Predictions of a model fitted to DFT (not first-principles results):

When the Rh(111)–ZrC(001) interface is calculated with ML-r2SCAN+rVV10 (remark: this method failed a lab check), the work of separation is 3.6 J/m².
We ran ML-HSE06 on CeGe₁₀HSe₃S₈ in Ama2 and found that its estimated band gap is 1.6 eV.
When amorphous 54.9Li₂O-36.1MgO-9La₂O₃ (mol%) is calculated with ML-r2SCAN+rVV10 (remark: a learned potential made the glass), the Young's modulus is 80 GPa.
We ran ML-HSE06 on Nd2O2S in P-3m1 (remark: 4f levels left out) and found that its estimated band gap is 4.0 eV.
When MgCoPdGa in F4̄3m is calculated with ML-r2SCAN, the bulk modulus is 120 GPa.
When hexagonal WC(112̄0) on AlInSb₂(010) [Pmc2₁] [wurtzite (10-10)] is calculated with ML-r2SCAN+rVV10 with HSE06 band edges (remark: this method failed a lab check), the electron barrier is 0.6 eV.
When a film of PdGe on ZnO(0001̄) is calculated with ML-r2SCAN, the interface energy is 1.3 J/m².
When PrPd₂Sn₂(101) in P4/nmm is calculated with ML-r2SCAN, the work function is 3.4 eV.
When Mg₂TaVO₆ in P2₁/m is calculated with ML-r2SCAN, the bulk modulus is 189 GPa.
When Sn₂HfRh₉ in P4/mmm is calculated with ML-r2SCAN, the bulk modulus is 231 GPa.
We ran ML-r2SCAN+rVV10 on Cu₂InVSe₄ in Ama2 (at a temperature of 300 K) and found that its isotopically pure lattice thermal conductivity is 0.7 W/(m K).
We ran ML-r2SCAN on MoMnB₂ in P2/m and found that its formation energy is -0.5 eV per atom.
When the junction between Al₀.₆₂₅Ga₀.₃₇₅As and ZnSe, strained to GaP (001) is calculated with ML-HSE06+SOC (remark: this method failed a lab check), the electron barrier from the first layer into the second is 0.1 eV.
We ran ML-r2SCAN on UNi₃(201) in P4̄m2 and found that its surface energy is 1.8 J/m².
When Ca₄Zn₃ in R3̄m is calculated with ML-r2SCAN, the plasma frequency is 3.7 eV.
When Ni₁₅NbSi₂₄ in P3m1 is calculated with ML-r2SCAN, the shear modulus is 77 GPa.
We ran ML-r2SCAN with HSE06 band edges on Ti2Pd on InP(001) (remark: this method failed a lab check) and found that its electron barrier is 0.3 eV.
We ran ML-r2SCAN+rVV10 on Ga₈Po₃Te₉ in Fm3̄m and found that its formation energy is -0.3 eV per atom.
We ran ML-HSE06+SOC on the junction between Zn₀.₁₈₇₅Mg₀.₈₁₂₅S and AlAs, strained to GaAs (001) (remark: this method failed a lab check) and found that its electron barrier from the first layer into the second is -0.1 eV.
When TlNi₂O₂(PrO₃) in Pbam is calculated with ML-r2SCAN, the bulk modulus is 153 GPa.
We ran ML-r2SCAN on the (001) surface of Hf10Rh4Zn in I4/mmm and found that its work function is 4.0 eV.
We ran ML-r2SCAN+rVV10 on face-centered cubic Pt(100)/tetragonal Ca₄As₂O(001), coincidence cell 2 (remark: this method failed a lab check) and found that its work of separation is 2.3 J/m².
When Sr₂CuF₈ in P1̄ is calculated with ML-r2SCAN and HSE06, the static dielectric constant is 8.
When amorphous Ba0.6Bi0.4O1.2 on Ge is calculated with ML-r2SCAN with hybrid band edges (remark: a learned potential made the glass; this method failed a lab check), the electron barrier is 1.5 eV.
When YAs₂O₆(213̄1) in P321 is calculated with ML-r2SCAN, the surface energy is 0.4 J/m².
When Mg₅RuO₆ in I2₁2₁2₁ is calculated with ML-r2SCAN+U, the mean electron effective mass is 2.4 electron masses.
When N on S's site in P2S7 in P21/c is calculated with ML-HSE06 (remark: further charges may be stable), the transition level above valence band (0/-1) is 1.0 eV.
When In0.625Ga0.375As0.6875P0.3125/Al0.6875Ga0.3125As0.3125Sb0.6875 on InP(001) is calculated with ML-HSE06+SOC (remark: this method failed a lab check), the electron barrier from the first layer into the second is 0.9 eV.
When Mo₂Te₃ in C2/m is calculated with ML-r2SCAN+rVV10, the formation energy is -0.2 eV per atom.
When SiO₂/HfO₂ (amorphous, oxide dipole layer with Ba/Na = 50/50) is calculated with ML-r2SCAN (remark: a learned potential made the glass; this method failed a lab check; the HfO2 is largely crystalline), the threshold shift is -1.50 V.
When trigonal BaMg₂Bi₂(101̄1)/cubic InP(100) is calculated with ML-r2SCAN+rVV10 (remark: this method failed a lab check), the work of separation is 0.9 J/m².
We ran ML-r2SCAN+rVV10 on eulytine-type Bi₄Ge₃O₁₂(100)/rhombohedral SrCN₂(011̄2) (remark: this method failed a lab check) and found that its work of separation is 0.8 J/m².